# Learned estimates of DFT results for known or invented materials

Crystal, Symmetry, System, Theory, Remark, Result
CuSrSbOSe2, P21/m, -, ML-r²SCAN, -, average electron effective mass 0.46 m_e
ordered Cd0.25Hg0.75Se0.5S0.5, P-3, -, ML-r2SCAN+rVV10, -, shear modulus G 12.7 GPa
ordered Hg0.125Zn0.875Se, F-43m, "zinc diffusion via vacancies, ion charge: 2, path: the easiest", ML-r2SCAN on a learned potential's paths, -, migration energy 1.27 eV
Pd4ZnSi, Pmc21, -, ML-r²SCAN, -, shear modulus G 45.8 GPa
Al3ZnLa12, P4/mmm, (1 1 2) surface, ML-r²SCAN, -, surface formation energy 0.82 J/m2
Al4Sr3O9, P-1, -, ML-r²SCAN, -, average electron effective mass 0.44 m_e
"TaB2(10-11) grown on YPO4(110), coincidence cell 2", -, -, ML-r2SCAN+rVV10, this method failed a lab check, interface separation energy 0.84 J/m2
amorphous La0.8Si0.2O1.6 on monolayer WSe2, -, -, ML-r2SCAN with hybrid band edges, a learned potential made the glass; this method failed a lab check, barrier height for electrons going from WSe2 to La0.8Si0.2O1.6 3.06 eV
Sc3FeC4/InGaAs2(001), -, -, ML-r2SCAN with HSE06 band edges, this method failed a lab check, electron injection barrier -0.29 eV
SnCu4P10, R3m, sulfur replacing phosphorus (SP), ML-DD-RSH-CAM, further charges may be stable, (+/0) CTL above the VBM 1.00 eV
Sb19H11NS2, Pc, -, ML-r2SCAN+rVV10, -, predicted band gap 0.16 eV
amorphous Co69Y31, -, -, ML-r²SCAN, a learned potential made the glass; the modulus is about 15% above a fully relaxed glass's, Young's modulus of elasticity 78 GPa
RhAs/ZnTe(110), -, -, ML-r2SCAN with HSE06 band edges, this method failed a lab check, electron injection barrier 1.22 eV
SrMgAl10, Pmmm, -, ML-r²SCAN, -, formation energy -0.03 eV atom⁻¹
GeMo6As2O15F18, P-1, (0 0 1) surface, ML-r2SCAN+rVV10, -, IP 7.73 eV
Ti2Si7N10, I4/mmm, -, ML-r²SCAN, -, shear modulus G 106 GPa
Ni16Mo6As7, Fm-3m, (1 1 1) surface, ML-r²SCAN, -, r²SCAN ΔE_ads(H) -0.95 eV
Lu2GeO5, P21/c, at 300 K, ML-r²SCAN, -, kL (no isotope scattering) 3.3 W/(m·K)
amorphous Si0.72La0.28Ox, -, -, ML-r²SCAN, a learned potential made the glass, ΔEf -3.14 eV atom⁻¹
amorphous Al44Mo35Ti21 oxynitride with 8% N, -, -, ML-r2SCAN+rVV10, a learned potential made the glass, Young's modulus of elasticity 105 GPa
Al2SiO5, Pnma, (1 0 0) surface, ML-r²SCAN, -, IP 8.37 eV
Ba17SnAs14I7N, P4/m, -, ML-r2SCAN+rVV10, -, predicted band gap 0.72 eV
Ti3GaN4, Pm-3m, -, ML-r²SCAN, -, predicted band gap 0.00 eV
Au2CuO4, P4/mmm, -, ML-r²SCAN, -, predicted band gap 0.56 eV
Cr3Fe2S12, P-1, (0 1 -1) surface, ML-r2SCAN+U+rVV10, -, IP 5.51 eV
"amorphous Ca-Y-Si-O-N (cation ratio Ca:Y:Si = 64:27:9, N/(N+O) = 0.5)", -, -, ML-r2SCAN with HSE06's shift, a learned potential made the glass; this method failed a lab check, predicted optical band gap (Tauc) 2.85 eV
Sb(0001) on Sc2O3(110) (bixbyite structure), -, -, ML-r2SCAN+rVV10, this method failed a lab check, work of interfacial separation per unit area 0.42 J/m2
amorphous Si0.61B0.21Ca0.18Ox, -, -, ML-r2SCAN with HSE06's shift, a learned potential made the glass; this method failed a lab check, predicted optical band gap (Tauc) 7.01 eV
ordered Ba2.5Sr2.5Si6, P-1, -, ML-r²SCAN, -, bulk modulus 42.8 GPa
SrO(100) grown on PbS(100), -, -, ML-r2SCAN+rVV10, this method failed a lab check, interface separation energy 0.61 J/m2
GaAuGeS4, P1, -, ML-r²SCAN, -, "Tr(κL)/3 of the isotopically pure material at 300 K (BTE, r2SCAN functional) 1.05 W/(m·K)"
ZnBiAgF6, P-31c, -, ML-r²SCAN, -, formation energy -2.20 eV atom⁻¹